Calculated results with some random noise added

crystal	space group	system	functional	result
bixbyite Y2O3	-	Si at an Y site beside Hf on the Y site	approximate HSE06	binding energy for Hf_Y(0) + Si_Y(-1) → Hf_Y–Si_Y(-1) 0.5 eV
3C-SiC	F-43m	P_Si substitutional defect immediately neighbouring the O_C substitutional defect	approximate HSE06	charge-conserving binding energy for O_C(+1) + P_Si(+1) → O_C–P_Si(+2) -0.38 eV
monoclinic ZrO2	-	C substituting for O in the first coordination shell of Sr at a site normally held by Zr	approximate HSE06	stabilization energy of the pair in C_O(+1) + Sr_Zr(-2) → C_O–Sr_Zr(-1) 0.79 eV
diamond cubic Si	Fd-3m	nearest-neighbour pair of As on the Si sublattice and one As atom in place of a host Si atom	approximate HSE06	charge-neutral pair binding energy 0.19 eV